Estimated by a model fitted to DFT

- film of orthorhombic LaGaO3 (100) on cubic La2Hf2O7 (110): ML-predicted r2SCAN+rVV10 interfacial work of separation 0.98 J m⁻²
- film of trigonal Co2AlSi2 (01-11) on orthorhombic HfSi2 (021): ML-predicted r2SCAN+rVV10 interfacial work of separation 2.58 J m⁻²
- Pmmn TaNi3(001) on P63/mmc AuSn(0001): ML-predicted r2SCAN+rVV10 interfacial work of separation 2.99 J m⁻²
- R-3 ZnPdF6(0001) on P21 Te2O5(10-1): ML-predicted r2SCAN+rVV10 interfacial work of separation 0.72 J m⁻²
- film of cubic HfN (100) on hexagonal Co (0001): ML-predicted r2SCAN+rVV10 interfacial work of separation 3.3 J m⁻²
- Fm-3m PtIn2(111) on R-3m NaLuS2(0001): ML-predicted r2SCAN+rVV10 (remark: this method failed a lab check: work of separation) interfacial work of separation 0.56 J m⁻²
- film of MAX-phase Ti2AlN (10-10) on hexagonal Tm (0001): ML-predicted r2SCAN+rVV10 interfacial work of separation 2.41 J m⁻²
- film of monoclinic Co2Al9 (001) on pyrite-type PdAs2 (100): ML-predicted r2SCAN+rVV10 interfacial work of separation 2.38 J m⁻²
- film of hexagonal Ru (10-10) on cubic CoSi (100): ML-predicted r2SCAN+rVV10 interfacial work of separation 4.61 J m⁻²
- film of cubic HfRu (100) on cubic BaMoO3 (100): ML-predicted r2SCAN+rVV10 interfacial work of separation 3.36 J m⁻²
- film of cubic ZrO2 (110) on trigonal CaSb2O6 (10-12): ML-predicted r2SCAN+rVV10 interfacial work of separation 1.83 J m⁻²
- P63/mmc Re(0001) on Pm-3m SrTl(110): ML-predicted r2SCAN+rVV10 interfacial work of separation 2.33 J m⁻²
- film of monoclinic Ni3Sn4 (001) on L21 Co2MnSn (111): ML-predicted r2SCAN+rVV10 interfacial work of separation 3.44 J m⁻²
- film of hexagonal Nb2GaC (0001) on hexagonal Mg (10-11): ML-predicted r2SCAN+rVV10 interfacial work of separation 3.07 J m⁻²
- P-3m1 CaO2H2(0001) on Cmcm CaSO4(100): ML-predicted r2SCAN+rVV10 interfacial work of separation 0.36 J m⁻²
- film of rock-salt PaN (100) on hexagonal Pt2Ge (10-10): ML-predicted r2SCAN+rVV10 interfacial work of separation 3.48 J m⁻²
- film of orthorhombic NbB (111) on tetragonal PdS (110): ML-predicted r2SCAN+rVV10 (remark: this method failed a lab check: work of separation) interfacial work of separation 2.44 J m⁻²
- Cmcm Zr3AlN(001) on Cmcm ScSi(001): ML-predicted r2SCAN+rVV10 interfacial work of separation 2.37 J m⁻²
- film of tetragonal CoSn2 (100) on rhombohedral NaScO2 (10-14): ML-predicted r2SCAN+rVV10 (remark: this method failed a lab check: work of separation) interfacial work of separation 0.55 J m⁻²
- Fd-3m SrPd2(110) on Pnnm RuSb2(110): ML-predicted r2SCAN+rVV10 (remark: this method failed a lab check: work of separation) interfacial work of separation 2.15 J m⁻²
- Fm-3m HoTe(100) on I41/amd ThCl4(001): ML-predicted r2SCAN+rVV10 (remark: this method failed a lab check: work of separation) interfacial work of separation 0.59 J m⁻²
- film of orthorhombic Nb3B4 (101) on SiO2 (001) [I-42d]: ML-predicted r2SCAN+rVV10 (remark: this method failed a lab check: work of separation) interfacial work of separation 2.18 J m⁻²
- film of fcc Co (110) on trirutile Bi2MgO6 (101): ML-predicted r2SCAN+rVV10 (remark: this method failed a lab check: work of separation) interfacial work of separation 3.99 J m⁻²
- P63/mmc Ho(10-10) on I4/mmm TiGa3(101): ML-predicted r2SCAN+rVV10 interfacial work of separation 3.14 J m⁻²